Estimated by a model fitted to DFT

We ran ML-r2SCAN+rVV10 on HfSe3(001) on a BiOF(001) substrate and found that its work of separation is 0.31 J/m².
When FeNi3(110) on a Si2N2O(110) substrate is calculated with ML-r2SCAN+rVV10 (remark: this method failed a lab check: work of separation), the work of separation is 2.22 J/m².
We ran ML-r2SCAN+rVV10 on Ni(001) on CaSnO3(001) (orthorhombic perovskite structure) (remark: this method failed a lab check: a work of adhesion's change between two substrates) and found that its work of separation is 2.19 J/m².
When Ti2N(110) on an InS(101) substrate is calculated with ML-r2SCAN+rVV10 (remark: this method failed a lab check: work of separation), the work of separation is 3.33 J/m².
When I4/mcm CuAl2(101) on Cmcm YGe3(010) is calculated with ML-r2SCAN+rVV10, the work of separation is 2.12 J/m².
When TbMg(110) on a HfN(100) substrate is calculated with ML-r2SCAN+rVV10, the work of separation is 2.01 J/m².
We ran ML-r2SCAN+rVV10 on Nb(110) on an AgAlSe2(110) substrate (remark: this method failed a lab check: work of separation) and found that its work of separation is 2.41 J/m².
We ran ML-r2SCAN+rVV10 on I4/mmm In(101) on Cmcm SnSe(010) (remark: this method failed a lab check: work of separation) and found that its work of separation is 0.58 J/m².
When TaMoN(001) on a LaOCl(001) substrate is calculated with ML-r2SCAN+rVV10 (remark: this method failed a lab check: work of separation), the work of separation is 0.53 J/m².
When a film of Rh(001) on W5Si3(101) is calculated with ML-r2SCAN+rVV10 (remark: this method has passed no lab check, and failed one on pairs that react), the work of separation is 5.31 J/m².
We ran ML-r2SCAN+rVV10 on hexagonal MoTe2(0001) on a KPrS2(0001) substrate and found that its work of separation is 0.23 J/m².
We ran ML-r2SCAN+rVV10 on Al(110) on a TiB(001) substrate and found that its work of separation is 3.28 J/m².
We ran ML-r2SCAN+rVV10 on LaMg2(100) on a Zr(0001) substrate and found that its work of separation is 2.25 J/m².
We ran ML-r2SCAN+rVV10 on Pm-3m HfRu(100) on Pn-3m Ag2O(100) (remark: this method failed a lab check: work of separation) and found that its work of separation is 5.21 J/m².
When NdZn(100) on a Pd4S(001) substrate is calculated with ML-r2SCAN+rVV10, the work of separation is 4.03 J/m².
We ran ML-r2SCAN+rVV10 on Ni3B(010) on a LiBr(100) substrate (remark: this method failed a lab check: work of separation) and found that its work of separation is 0.96 J/m².